intermetallic Sr₆Fe₂In (space group Pm) / ML-DFT (r2SCAN) / predicted band gap: 0.0 eV
FeRh2Cd (space group Fm-3m) / ML-DFT (r2SCAN) / predicted band gap: 0.0 eV
copper titanium oxide (CuTiO₃) (space group P6̄m2) / ML-DFT (r2SCAN) / predicted band gap: 0.1 eV
CaTiAgSe₂O₁₀ (space group C222) / ML-DFT (r2SCAN) / predicted band gap: 0.5 eV
intermetallic Sc₄PtGa₃ (space group Im3̄m) / ML-DFT (r2SCAN) / predicted band gap: 0.0 eV
LaAu4As (space group F-43m) / ML-DFT (PBEsol) / predicted band gap: 0.0 eV
BeB₁₂H₁₂ (space group P6₂) / ML-DFT (r2SCAN) / predicted band gap: 5.7 eV
magnesium thallium hydride (MgTlH₅) (space group P1̄) / ML-r2SCAN+rVV10 / predicted band gap: 2.5 eV
P₆H₉N₃S (space group P1̄) / ML-r2SCAN+rVV10 / predicted band gap: 2.9 eV
Ba₃GeO (space group R3̄) / ML-DFT (r2SCAN) / predicted band gap: 0.2 eV
Cs₂Ba₃Mo₃Al₂O₂₀ (space group I4̄2d) / ML-DFT (r2SCAN) / predicted band gap: 3.1 eV
BaMnAlTeO₆ (space group P1̄) / ML-r2SCAN+U / predicted band gap: 2.1 eV
barium palladium phosphide (Ba₂Pd₃P₅) (space group Ibam) / ML-DFT (r2SCAN) / predicted band gap: 0.0 eV
C₃P₅ (space group C2/m) / ML-r2SCAN+rVV10 / predicted band gap: 0.3 eV
SmZn₃Ge₆N₇ (space group P1) / ML-DFT (r2SCAN) (remark: 4f levels left out) / predicted band gap: 0.2 eV
C₃H₇N₁₁O₂ (space group Immm) / ML-TASK / predicted band gap: 3.9 eV